Calculated results with some random noise added

crystal; space group; system; theory; remark; result
α-quartz SiO2; -; Zr_Si-Na_i pair; approximate HSE06; "the host may rearrange around Zr_Si–Na_i(-1); the host may rearrange around Na_i(-1)"; binding energy (positive if they attract) (Zr_Si(0) + Na_i(-1) → Zr_Si–Na_i(-1)) 1.33 eV
corundum (Al2O3); -; nearest-neighbor pair of Mg on the Al site and a Ga atom occupying an Al site; approximate HSE06; -; neutral binding energy -0.54 eV
4H-SiC; P63mc; Al-on-Si substitution in the first coordination shell of substitutional Cl on the C site; approximate HSE06; -; charge-conserving binding energy for Al_Si(-1) + Cl_C(+2) → Al_Si–Cl_C(+1) 1.31 eV
Hf0.5Zr0.5O2 in hafnia's polar orthorhombic form, with Hf and Zr in alternate (001) planes; -; nearest-neighbour pair of the H interstitial and substitutional Al on the Zr site; approximate HSE06; -; E_B (neutral) 4.52 eV
alpha-GaN; -; C on Ga's site next to F on N's site; approximate HSE06; -; fixed-charge binding energy (q = 0) 1.44 eV
monoclinic ZrO2; -; Ti-on-Zr substitution and Ge on the Zr sublattice side by side; approximate HSE06; -; binding energy (positive if they attract) (Ge_Zr(+1) + Ti_Zr(0) → Ge_Zr–Ti_Zr(+1)) 0.76 eV
InP; F-43m; Ar migration by the interstitial mechanism, zinc-blende, charge 0; approximate r2SCAN; -; migration barrier (in all three dimensions) 0.74 eV
C; Fd-3m; interstitial Co diffusion, diamond-cubic, charge +1, unpaired electrons: 2; approximate r2SCAN; -; migration barrier (in all three dimensions) 0.6 eV
polar orthorhombic HfO2; -; Mg on Hf's site next to N on O's site; approximate HSE06; the host may rearrange around Mg_Hf–N_O(0); distance of the +2/0 level below the conduction band 3.8 eV
silicon; -; Pd_i in charge state 0; approximate r2SCAN; -; kinetic barrier to long-range diffusion (in all three dimensions) 0.02 eV
bulk 2H-WS2; -; complex of a C atom occupying a S site and Nb on the W site; approximate HSE06; -; Fermi-level-dependent binding energy at the valence band's top -0.16 eV
β-Si3N4; -; nearest-neighbor pair of a vacancy on the nitrogen site and phosphorus at a silicon site; approximate HSE06; P_Si–v_N can rearrange into a lower defect; binding energy (Fermi level at mid-gap) 2.28 eV
InGaZnO4; P2/m; Li-on-Zn substitution adjacent to a single Sn atom replacing In, an ordered alloy; approximate HSE06; -; binding energy (positive if they attract) (between neutral defects) 2.99 eV
zinc-blende GaAs; -; 1NN complex of Cu at a site normally held by Ga with one O atom in place of a host As atom; approximate HSE06; -; (0/-1) level measured from the valence band maximum 0.01 eV